Machine-learning estimates for materials that may not exist.

With ML-r²SCAN, we obtain for amorphous 73.9Ta2O5·26.1TiO2 (remark: a learned potential made the glass) a static dielectric constant of 20.